Every entry in this file is a machine-learned estimate of what the listed functional would return, not a calculated or measured result. Some random noise has been added.

For a defect pair of a Br atom occupying a Ge lattice site and a Cd atom occupying a Ge lattice site (BrGe–CdGe) in zincblende Si₀.₅Ge₀.₅ (an ordered alloy), we find the surrogate hybrid DFT (HSE06) E_bind for neutral pair from neutral constituents (> 0 is attractive) to be 1.8 eV.
Surrogate DFT (r2SCAN) | tellurium substituting for Si at the SiGe(001) face beneath a layer of Ni2Si (Co2Si type) (remark: an idealized interface) | segregation energy (energy change on moving the dopant from inside the semiconductor to its most stable interface site) | -2.6 eV
For a layer of Pd(001) on a substrate of MoC(10-10) with fluorine at a coverage of 0.40 ML sandwiched between them (remark: this method has passed no lab check, and failed one on pairs that react), the surrogate r²SCAN+rVV10 relaxed film-substrate work of separation is 1.7 J m-2.
Evaluating the Eb (neutral pair from neutral constituents, energy cost of separating the pair) for H on Si's site next to interstitial Zn in zinc-blende SiGe (F-43m, an ordered alloy) with surrogate hybrid DFT (HSE06) gives about 3.9 eV.
According to surrogate DFT (r2SCAN), the minimum segregation energy (interface minus semiconductor interior, at the most favourable site) for an interface between Zr5Ge3 and Si(001) containing a single boron interstitial (remark: an idealized interface) equals -3.5 eV.
The short answer is that the surrogate hybrid DFT (HSE06) binding energy (neutral pair relative to its separate neutral parts, positive if bound) for one antimony atom in place of a host S atom in the first coordination shell of a single palladium adatom in 1L WS2 is 1.9 eV.
In surrogate hybrid DFT (HSE06), the E_bind for neutral defects (isolated defects minus complex) associated with the (Be_Ge–Be_Si) defect complex in zinc-blende Si0.5Ge0.5 (an ordered alloy) is about 0.7 eV.
With the surrogate hybrid DFT (HSE06) functional, the pair binding energy (positive = bound) for neutral defects for a defect pair of a substitutional P impurity at the O site and a substitutional Sb impurity at the O site in quartz-type GeO<sub>2</sub> works out to 0.7 eV.
With surrogate hybrid DFT (HSE06), the binding energy (positive if they attract) (between neutral defects) for a defect pair of interstitial palladium and a tin substitutional in α-Ge is 0.4 eV.
